Compound	Symmetry	System	Theory	Remark	Result
uranium tantalum germanide (U4Ta7Ge6)	Im-3m	(110) facet	ML-r²SCAN	-	specific surface energy 2.05 J/m2
AlGaN2(0001)/ScIr interface	-	-	ML-r2SCAN with HSE06 band edges	this method failed a lab check	Ec − EF at the interface 1.30 eV
double-layer ZrSeS	-	-	ML-r2SCAN+rVV10	this method failed a lab check	work of adhesion 0.278 J/m2
Sc5Ir4Sn intermetallic	P4/m	-	ML-r²SCAN	-	predicted band gap Eg 0.00 eV
β-Al0.25In0.25Ga1.5O3/β-(In0.25Ga0.75)2O3 heterojunction grown on β-Al0.5In0.25Ga1.25O3(001)	-	-	an ML model of a dielectric-dependent hybrid + spin-orbit coupling	this method failed a lab check	valence band offset of β-Al0.25In0.25Ga1.5O3 with respect to β-In0.5Ga1.5O3 -0.09 eV
Ca3HfO5	P4/mbm	-	ML-HSE	-	predicted band gap Eg 4.55 eV
PdZn intermetallic	R-3m	neutral point defect V_{Zn}, Zn-rich	ML-r2SCAN+rVV10	-	formation enthalpy 1.55 eV
ThSiO4	P63/m	-	ML-HSE	-	predicted band gap Eg 6.63 eV
lithium beryllium phosphide (LiBeP)	F-43m	(100) facet	ML-r²SCAN	-	ionization energy 3.98 eV
KPrSnTeSe2	P3m1	(01-12) surface	ML-r²SCAN	-	specific surface energy 0.30 J/m2
CaGa2Bi2O7	R32	(0001) surface	ML-r²SCAN	-	specific surface energy 0.69 J/m2
Ti5Ge3O	P63/mcm	-	ML-r²SCAN	without LO-TO splitting	highest Γ-point phonon frequency 490 cm⁻¹
Ca0.5Pb0.5SnO3/BaZrO3 heterojunction grown on KTaO3(001)	-	-	an ML model of a dielectric-dependent hybrid + spin-orbit coupling	this method failed a lab check	conduction band offset of BaZrO3 with respect to Ca0.5Pb0.5SnO3 0.75 eV
YTa3Nb3Cu2C5	P2/m	-	ML-r²SCAN	-	E_f -0.55 eV atom⁻¹
HfAl3 on 4H-SiC(000-1)	-	-	ML-r²SCAN	-	interfacial energy σ 1.80 J/m2
gadolinium vanadium oxide (Gd4V2O)	I4/mmm	-	ML-r²SCAN	-	intraband plasma frequency 1.87 eV